Calculated results with some random noise added

crystal, symmetry, case, functional, remark, result
zinc-blende SiC, -, complex formed by a Si monovacancy and a B substitutional on Si, approximate HSE06, B_Si–v_Si can rearrange into a lower defect; v_Si can rearrange into a lower defect, E_b for Fermi level at the conduction band minimum (> 0 is attractive) -0.68 eV
A-La₂O₃, -, complex formed by a Ge substitutional on La and a F substitutional on O, approximate HSE06, -, E_b for (F_O–Ge_La)′′′′ from F_O′ + Ge_La′′′ (> 0 is attractive) 1.79 eV
β-Si3N4, P63/m, Si on N's site next to Ti on Si's site, approximate HSE06, some electrons of Si_N–Ti_Si(-4) may be the host's own; Si_N–Ti_Si(-4) may not be converged, E_b for (Si_N–Ti_Si)′′′′ from Si_N′ + Ti_Si′′ + e⁻ (> 0 is attractive) -0.15 eV
zinc-blende InP, F-43m, Cd on In's site next to a vacancy of In, approximate HSE06, Cd_In–v_In(0) can rearrange into a lower defect; the host may rearrange around Cd_In–v_In(0); Cd_In–v_In can rearrange into a lower defect; v_In(0) can rearrange into a lower defect; the host may rearrange around v_In(0); v_In can rearrange into a lower defect, E_b for (Cd_In–V_In)× from Cd_In′ + V_In× + h⁺ (> 0 is attractive) 2.2 eV
α-Al2O3, R-3c, Ge on Al's site next to a vacancy of Al, approximate HSE06, Ge_Al–v_Al(-4) may not be converged; Ge_Al–v_Al can rearrange into a lower defect; v_Al can rearrange into a lower defect, E_b for (Ge_Al–V_Al)′′′′ from Ge_Al′ + V_Al′′′ (> 0 is attractive) -0.52 eV
α-Ge, -, complex formed by a substitutional C impurity and a substitutional Bi impurity, approximate HSE06, -, E_b for Fermi level at the conduction band minimum (> 0 is attractive) 0.51 eV
α-quartz SiO₂, No. 154, complex formed by a Sn substitutional on Si and a S substitutional on O, approximate HSE06, S_O–Sn_Si(+3) may not be converged; S_O(+2) may not be converged; the host may rearrange around S_O(+2), E_b for (S_O–Sn_Si)••• from S_O•• + Sn_Si× + h⁺ (> 0 is attractive) 2.48 eV
fluorite CaF₂, -, complex formed by an O substitutional on F and a Na substitutional on Ca, approximate HSE06, the host may rearrange around Na_Ca–O_F(0), E_b for neutral pair from neutral constituents (> 0 is attractive) 2.01 eV
β-Ga2O3, C2/m, Al on Ga's site next to N on O's site, approximate HSE06, -, E_b for (Al_Ga–N_O)′ from Al_Ga× + N_O′ (> 0 is attractive) -0.8 eV
B4 ZnO, -, complex formed by an O monovacancy and an In substitutional on Zn, approximate HSE06, -, E_b for (In_Zn–V_O)••• from In_Zn• + V_O•• (> 0 is attractive) -0.73 eV
bixbyite In2O3, Ia-3, Zn on In's site next to Zr on In's site, approximate HSE06, -, E_b for (Zn_In–Zr_In)• from Zn_In× + Zr_In• (> 0 is attractive) 0.26 eV
baddeleyite-type HfO₂, -, complex formed by a Ba substitutional on Hf and a Ba substitutional on Hf, approximate HSE06, a lower state of Ba_Hf–Ba_Hf(+1) may be missing; the host may rearrange around Ba_Hf(+1); a lower state of Ba_Hf(+1) may be missing; the host may rearrange around Ba_Hf(0), E_b for (Ba_Hf–Ba_Hf)• from Ba_Hf× + Ba_Hf• (> 0 is attractive) 1.75 eV